| Formula | Symmetry | Case | Functional | Remark | Result |
|---|---|---|---|---|---|
| face-centered cubic Rh | - | titanium dissolved at low concentration | ML-r2SCAN | - | heat of solution from its element -2.68 eV |
| In₀.₇₅Ga₀.₂₅As₀.₆₂₅Sb₀.₃₇₅–AlSb heterointerface, coherently strained to (001)-oriented InAs | - | - | ML-HSE06 + spin-orbit coupling | this method failed a lab check | hole barrier from the first layer into the second 0.15 eV |
| monoclinic Ca₅AlCu | P2₁/m | - | ML-r2SCAN | - | formation energy -0.06 eV per atom |
| a-As₂₉Si₁₈Te₅₃ | - | - | ML-r²SCAN+D3 | a learned potential made the glass | formation energy 0.07 eV/atom |
| K2LaSi2BiO8 | Pnma | (101) surface, from the bulk band edges | ML-r2SCAN | - | ionization energy 5.36 eV |
| (001) tetragonal MnPt₂Si₂ surface | I4/mmm | - | ML-r2SCAN | - | work function 4.45 eV |
| triclinic GdHf₇O₁₅F | P1 | Hf diffusion via vacancies, ion charge: 2, path: the easiest | ML-HSE06 on a learned potential's paths | - | migration barrier 3.11 eV |
| tetragonal RbPaSe₂S | P4/mmm | - | ML-r²SCAN+rVV10 | - | predicted band gap 1.07 eV |
| monoclinic ordered Cd₀.₇₅Zn₀.₂₅P₂ | P2₁ | - | ML-HSEsol | - | electronic permittivity 8.8 |
| Mo₂N on ZnS(110) | - | - | ML-r2SCAN | - | interface energy 1.31 J/m² |
| crystalline Mo₃Zn electrode on amorphous ZrO₂ | - | - | ML-r2SCAN | a learned potential made the glass; this method failed a lab check | effective work function 3.96 eV |
| Y₃Au₂ on diamond(100) | - | - | ML-r²SCAN with HSE06 band edges | this method failed a lab check | electron barrier 4.36 eV |
| a-Ge₁₃Se₆₃Si₂₄ | - | - | ML-r²SCAN with HSE06's shift | a learned potential made the glass; this method failed a lab check | predicted Tauc gap 2.00 eV |
| (001) monoclinic ScHf₃S₆ surface | C2/m | - | ML-r2SCAN | - | work function 2.68 eV |
| amorphous As26Si4Te60S10 | - | - | ML-r²SCAN+D3 | a learned potential made the glass | formation energy 0.06 eV/atom |
| orthorhombic LaZnGa₂Pt₁₀ | Pnma | - | ML-PBEsol | - | phonon-limited resistivity at 300 K 51 μΩ cm |
| Zr22Sc2Pd3Ru7 | Cmcm | - | ML-r2SCAN | - | bulk modulus 125 GPa |
| a-Ge₆S₆₆Sb₁₃Te₁₅ | - | - | ML-r²SCAN with HSE06's shift | a learned potential made the glass; this method failed a lab check | predicted Tauc gap 1.38 eV |
| tetragonal Ba₄SiP₄ | P4̄2₁c | Si_P defect | ML-r²SCAN+rVV10 with HSE06 band edges | further charges may be stable | transition level above valence band (0/-1) 0.84 eV |
| a-La₀.₆Si₀.₄OxNy (N/(N+O) = 0.43) | - | - | ML-r²SCAN with HSE06's shift | a learned potential made the glass; this method failed a lab check | predicted Tauc gap 3.65 eV |
| Ba2YCu3O7 | Pmmm | O migration by the vacancy mechanism, path: the easiest | ML-r²SCAN on a learned potential's paths | - | migration barrier 0.64 eV |
| film of hexagonal MnBi(101̄0) on cubic AlSb(110) | - | - | ML-r²SCAN+rVV10 with HSE06 band edges | this method failed a lab check | electron barrier 0.96 eV |
| (022̄1) rhombohedral Mo₃Cr₃Pd₂ surface | R32 | - | ML-RPBE | - | adsorption energy of CO by RPBE -1.89 eV |
| rhombohedral Rb₇V₇In₂N₁₅ | R3̄m | - | ML-r2SCAN | - | formation energy -0.81 eV per atom |